ML estimates for real and hypothetical materials.

Within ML-r2SCAN, amorphous 60.2HfO2·13.6La2O3·14.8SiO2·11.4ZrO2 (remark: a learned potential made the glass) is found to have a static dielectric constant of 19.
Sc3Ti2Si3 (P63/mcm, No. 193) was studied in ML-r2SCAN, where its heat of formation equals -0.8 eV per atom.
the cubic Xe(100)/cubic SrZrO3(110) heterointerface was studied in ML-r2SCAN+rVV10 with HSE06 band edges, where its valence band offset of the film with respect to the substrate equals -1.4 eV.
Within ML-r2SCAN, Ca2Zn7F18 (P-1) is found to have a direction-averaged phonon thermal conductivity of the isotopically pure crystal at 300 K from the Boltzmann transport equation with r2SCAN of 2.2 W/mK.
a-Ge5As17Sb24S54 was studied in ML-HSE06 (remark: a learned potential made the glass), where its predicted E_g excluding tail states equals 2.3 eV.
Within ML-r2SCAN, quasi-harmonic to first order, AlGaB2N4 (I4/mmm, No. 139) is found to have a r2SCAN-calculated average linear thermal expansivity at T = 300 K of 6 ppm/°C.
SmPd5Al2 (I4/mmm, No. 139) was studied in ML-r2SCAN, where its ρ(300 K) equals 11 μΩ cm.
Co3Ir4Al (P4/mmm) was studied in ML-r2SCAN, where its compression modulus equals 259 GPa.
Within ML-r2SCAN, SrLu2O4 (strontium lutetium oxide) (Pnma, No. 62) (absolute temperature 300 K) is found to have a κ_L (isotopically pure) of 6 W/mK.
Within ML-r2SCAN+rVV10, a-Si0.84Mg0.16O0.863N0.651 (remark: a learned potential made the glass) is found to have a modulus of elasticity in tension of 146 GPa.
Within ML-r2SCAN+rVV10, Ca3NiSn3Se2 (P-62m, No. 189) is found to have a heat of formation of -1.1 eV per atom.
Within ML-r2SCAN, the NaGaS2 (010) surface (Pna21, No. 33) (from the bulk band edges) is found to have a valence band maximum below the vacuum level of 6.2 eV.
a hexagonal Co(0001) contact on layered LiNbO2(0001) was studied in ML-r2SCAN+rVV10 with HSE06 band edges (remark: this method failed a lab check), where its Schottky barrier Φ_n equals 2.2 eV.
Within an ML model of the study of a defect (r2SCAN+rVV10, against HSE06's band edges), interstitial H in ZnBe3Te4 (I-42m) (remark: further charges may be stable) is found to have a mid-gap defect formation energy in the most favourable chemical-potential limit of 1.7 eV.
the tetragonal AlGaAs2(001) [zincblende (100)]/β-SiB3(110) heterointerface was studied in ML-r2SCAN+rVV10 with HSE06 band edges, where its valence band offset of the film with respect to the substrate equals 0.4 eV.
The (112) facet of Ca2GeO4 (calcium orthogermanate) (I41/acd, No. 142) (from the bulk band edges) was studied in ML-r2SCAN+U, where its valence band maximum below the vacuum level equals 5.2 eV.
La3SiTe2 (C2/c) was studied in ML-r2SCAN+rVV10, where its unscreened plasma frequency equals 3.1 eV.
KScSb2Te5 (Pnma, No. 62) (temperature: 300) was studied in ML-r2SCAN, where its direction-averaged phonon thermal conductivity of the isotopically pure crystal at 300 K from the Boltzmann transport equation with r2SCAN equals 0.5 W/mK.
Within ML-PBEsol, Sm2NiAs2 (P63/mmc, No. 194) is found to have a heat of formation of -1.3 eV per atom.
hexagonal C(0001)/tetragonal Ca4Sb2O(001) was studied in ML-r2SCAN+rVV10 (remark: this method failed a lab check), where its work of separation W_sep equals 0.4 J m-2.
a-Si0.71Al0.16La0.13O1.067N0.525 was studied in ML-r2SCAN (remark: a learned potential made the glass), where its predicted bandgap energy with band tails included equals 3.3 eV.
CsRuBr4 (Cmcm) was studied in ML-r2SCAN+rVV10, where its hole effective mass equals 4 m_e.
Within ML-HSE06, Ca2(OH)3Cl (C2/m, No. 12) is found to have an optical permittivity ε_opt of 2.6.
C2/c SrGa4O7(100) on Pnma GdScO3(100) was studied in ML-r2SCAN+rVV10 with HSE06 band edges (remark: 4f levels left out), where its valence band offset of the film with respect to the substrate equals -0.2 eV.